Estimated by a model fitted to DFT

Formula  Symmetry  Case  Method  Result
polar orthorhombic HfO2  -  interstitial Co atoms [+2]  surrogate HSE06  diffusion barrier 2.95 eV
Rh  Fm-3m  platinum hopping via vacancies, fcc, on Rh's site, paired with a vacancy of Rh  ML-r2SCAN  energy barrier for diffusion (excluding formation) 1.92 eV
tetragonal ZrO2  -  diffusing Cr interstitials in charge state +1  ML-predicted r2SCAN  migration barrier 2.16 eV
SiC  F-43m  Mg(i), q = 0, 3C  ML-predicted r2SCAN  migration barrier 1.83 eV
ZnS  F-43m  Hf_Zn-V_Zn pair, q = -1, zinc-blende  surrogate r2SCAN  migration barrier 1.65 eV
zircon, ZrSiO4  -  +3 state of interstitial As atoms  ML-r2SCAN  hopping barrier for long-range diffusion 1.29 eV
zinc-blende ZnSe  -  Ni_Zn–V_Zn complex with charge -3  ML-predicted r2SCAN  diffusion barrier 1.3 eV
MoS2  P63/mmc  Ta interstitial in the +2 charge state, bulk 2H  ML-HSE06  activation energy for migration 1.55 eV
bulk 2H-WSe2  P6_3/mmc  vanadium hopping between interstitial positions, 2+ charge state  surrogate DFT (r2SCAN)  migration barrier 1.41 eV
bulk 2H-tungsten disulfide  P6$_3$/mmc, No. 194  migration of the vanadium interstitial, neutral  ML-predicted HSE06 hybrid DFT  migration barrier 1.36 eV
germanium  -  substitutional Re on the Ge sublattice diffusing with a Ge vacancy with charge 0  estimated HSE06  activation energy for migration 1.57 eV
bixbyite Sc2O3  -  Sc-site Fe with an adjacent Sc vacancy in charge state -1  ML-r2SCAN  migration energy 2.75 eV
SnO2  P42/mnm  migration of interstitial N, rutile, charge +5  surrogate r2SCAN  migration barrier 0.96 eV
Y2O3  Ia-3  N interstitial, q = +1, bixbyite  estimated HSE06  energy barrier for diffusion (excluding formation) 1.87 eV
AlAs  -  Mo_int^+2, zinc-blende  ML-predicted r2SCAN  migration enthalpy 1.27 eV
hafnon, HfSiO4  -  interstitially diffusing Fe [+2]  estimated r2SCAN  migration energy 0.66 eV
C  Fd-3m  interstitial antimony diffusion, diamond-cubic, charge +1  ML-HSE06  energy barrier for diffusion (excluding formation) 5.9 eV
wurtzite ZnO  -  Zn-site Mn with an adjacent Zn vacancy, q = -2  ML-predicted r2SCAN  migration barrier 1.05 eV
fluorite CaF2  -  Si_Ca + V_Ca complex in charge state 0  estimated r2SCAN  energy barrier for diffusion (excluding formation) 2.1 eV
zinc-blende GaSb  -  interstitial Mo, q = +1  estimated r2SCAN  migration barrier 0.84 eV
TiO2  -  mobile interstitial Ta carrying total charge +3, rutile  ML-estimated HSE06  hopping barrier for long-range diffusion 1.81 eV
InGaZnO4  P2/m  vanadium migration by the interstitial mechanism, ordered crystalline, charge +3  surrogate DFT (r2SCAN)  migration barrier 1.16 eV
LaAlO3  R-3c  Mo migration by the interstitial mechanism, rhombohedral, charge +4  estimated r2SCAN  migration barrier 2.25 eV
YF3  Pnma  interstitial Ta atom in charge state 0, orthorhombic  surrogate r2SCAN  migration barrier 0.92 eV